Rough figures, taken from calculations and perturbed at random

{"compound": "zinc-blende CdTe", "space_group": "F-43m", "system": "F occupying one Te site next to an empty Cd lattice site", "method": "approximate HSE06", "Fermi-level-dependent binding energy at the conduction band's bottom [eV]": 1.23}
{"compound": "diamond cubic Si", "space_group": "Fd-3m", "system": "first-neighbour pair formed by the N-on-Si substitution and the Zn_Si substitutional defect", "method": "approximate HSE06", "binding energy for E_F pinned at the conduction band's bottom [eV]": 1.74}
{"compound": "monoclinic HfO2", "space_group": "P21/c", "system": "nearest-neighbour configuration of Sc occupying one Hf site and In on the Hf sublattice", "method": "approximate HSE06", "complex binding energy, In_Hf(0) + Sc_Hf(-1) → In_Hf–Sc_Hf(-1) [eV]": -0.05}
{"compound": "cubic Y2O3", "space_group": "Ia-3", "system": "Hf_Y-O_i pair", "method": "approximate HSE06", "complex binding energy for total charge -2 [eV]": 0.27}
{"compound": "α-quartz SiO2", "system": "Sn on the Si site next to a V_Si vacancy", "method": "approximate HSE06", "remark": "Sn_Si–v_Si(-2) can rearrange into a lower defect; Sn_Si–v_Si(-2) may not be converged; Sn_Si–v_Si can rearrange into a lower defect; the host may rearrange around v_Si(-2)", "binding energy (positive if they attract) (Sn_Si(0) + v_Si(-2) → Sn_Si–v_Si(-2)) [eV]": 2.04}
{"compound": "bixbyite In2O3", "space_group": "Ia-3", "system": "1NN complex of an extra F atom between lattice sites with the Ga-on-In substitution", "method": "approximate HSE06", "remark": "Ga_In–F_i can rearrange into a lower defect; F_i can rearrange into a lower defect", "binding energy for Ga_In(0) + F_i(-1) → Ga_In–F_i(-1) [eV]": 0.01}
{"compound": "3C-SiC", "system": "C substituting for Si and substitutional C on the Si site on neighbouring sites", "method": "approximate HSE06", "pair binding energy for a Fermi level at the conduction band's bottom [eV]": -0.32}
{"compound": "sapphire (Al2O3)", "system": "Ca occupying one Al site paired with Ca occupying one Al site at nearest-neighbour distance", "method": "approximate HSE06", "binding energy (positive if they attract) (Ca_Al(0) + Ca_Al(0) → Ca_Al–Ca_Al(0)) [eV]": 1.34}
{"compound": "orthorhombic Si2N2O", "system": "nearest-neighbour pair of one C atom in place of a host N atom and a vacancy on the N sublattice", "method": "approximate HSE06", "remark": "C_N–v_N can rearrange into a lower defect; v_N(0) can rearrange into a lower defect; v_N can rearrange into a lower defect", "pair binding energy at total charge -1 [eV]": 0.17}
{"compound": "crystalline InGaZnO4, with Ga and Zn ordered in rows", "system": "complex of Al at a Ga site and a F atom at an interstitial site", "method": "approximate HSE06", "remark": "Al_Ga–F_i can rearrange into a lower defect; F_i can rearrange into a lower defect", "Fermi-level-dependent binding energy at the conduction band's bottom [eV]": 0.47}
{"compound": "Hf0.5Zr0.5O2 in hafnia's polar orthorhombic form, with Hf and Zr in alternate (001) planes", "system": "first-neighbour pair formed by La occupying one Hf site and one W atom in place of a host Hf atom", "method": "approximate HSE06", "remark": "some electrons of La_Hf–W_Hf(-4) may be the host's own; some electrons of W_Hf(-3) may be the host's own", "binding energy (positive if they attract) (La_Hf(-1) + W_Hf(-3) → La_Hf–W_Hf(-4)) [eV]": 0.21}
{"compound": "wurtzite GaN", "space_group": "P63mc", "system": "complex of C substituting for Ga and a F atom at an interstitial site", "method": "approximate HSE06", "remark": "C_Ga–F_i can rearrange into a lower defect; F_i can rearrange into a lower defect", "pair binding energy (C_Ga(+1) + F_i(0) → C_Ga–F_i(+1)) [eV]": 1.69}